Rough figures, taken from calculations and perturbed at random.

[approximate r2SCAN] The segregation energy from bulk In₀.₅Ga₀.₅As for an interstitial copper atom at the interface of In₀.₅Al₀.₅As grown on (001)-oriented In₀.₅Ga₀.₅As (1.44·10¹⁴ at./cm²) is about 0.1 eV.
The approximate HSE06 functional places the pair binding energy (neutral pair from neutral constituents, isolated defects minus complex) for the C_O–Zn_In center in bixbyite In₂O₃ at 3.7 eV.
The E(Ga site, bulk Al₀.₅Ga₀.₅As) − E(main interface site) that approximate HSE06 assigns to In in place of Al or Ga at the interface of Al0.5Ga0.5As on GaAs(001) (1.56×10¹⁴ per cm²) is about -0.05 eV.
For indium replacing silicon at site 2 (surrounded by 2 Ge and 2 Si) in atomic layer 3 of sample 9 of an amorphous Ti₀.₅₀(Si,Ge)0.50 contact on Si₀.₅Ge₀.₅, approximate r²SCAN (VASP, relaxed, spin orbit: False) gives the impurity segregation energy from the bulk as -0.7 eV.
When the 2D heterostructure CdPSe₃/ZrNI is treated with approximate r²SCAN+rVV10 with HSE06 band edges, the E_c(CdPSe₃) - E_c(ZrNI) is 0.27 eV.
For the change in band lineup (AlN minus GaN) of substitutional As on the N site at the AlN/GaN(0001) interface (0.71·10¹⁴ at./cm²), approximate r2SCAN yields -0.06 eV.
In approximate PBE0, the pair binding energy ((Ge_Si-Hᵢ)³⁻ formed from Ge_Si²⁻ + Hᵢ⁻, isolated defects minus complex) associated with Ge on Si's site next to interstitial H in beta-Si3N4 (P63/m) (remark: some electrons of Ge_Si–H_i(-3) may be the host's own) is -0.9 eV.
This section concerns a crystalline Ta₃ZrC₄ gate electrode on a-ZrO₂, with 2 interfacial O atoms per nm² (remark: a learned potential made the glass), whose work per unit area to separate the interface without relaxation in approximate r2SCAN is about 4.39 J/m².
Here the electron barrier height for VP4 on 3C-SiC(110) (remark: this method failed its lab check) is given by approximate r²SCAN with HSE06 band edges as about -0.01 eV.
With exchange and correlation described by approximate r²SCAN+rVV10 with HSE06 band edges, the electron barrier height for tetragonal NbP(101)/hexagonal MoTe₂(0001) (remark: this method failed a lab check: a barrier's change between two metals on one substrate) is about 0.6 eV.
Evaluating the pair binding energy ((Hf_In-Hf_In)²⁺ formed from Hf_In⁺ + Hf_In⁺, isolated defects minus complex) for Hf on In's site next to Hf on In's site in InGaZnO4 (P2/m, an ordered alloy) with approximate HSE06 gives -0.09 eV.
Entry for Mo0.25W0.75Te2 on MoSeS: approximate r²SCAN+rVV10 with HSE06 band edges E_c(Mo₀.₂₅W₀.₇₅Te₂) - E_c(MoSeS) = about 0.52 eV.
If you need the E_v(Sr₂Sn) - E_v(Si) for orthorhombic Sr₂Sn(001) on a cubic Si(100) substrate, approximate r²SCAN+rVV10 with HSE06 band edges gives 0.7 eV.
The E_v(MoSi₂N₄) - E_v(WSi₂N₄) for WSi2N4 on MoSi2N4 (remark: this method failed a lab check: barrier for holes), according to approximate r²SCAN+rVV10 with HSE06 band edges, is about -0.55 eV.
In the case of the Ba_Hf–W_Hf center in m-HfO₂, the (0/−) CTL above the VBM from approximate PBE0 is about 3.62 eV.
For C migration by the interstitial mechanism in ZrSiO4 (I41/amd, zircon-type, charge +4), approximate r2SCAN gives the upper limit of the migration energy for three-dimensional diffusion as about 2.60 eV.
The value we adopt for the approximate r2SCAN metastable (0/−) CTL above the VBM of Cl on O's site next to interstitial O in monoclinic ZrO2 (P21/c) (remark: Cl_O–O_i(0) has rearranged away from the named sites) is 1.01 eV.
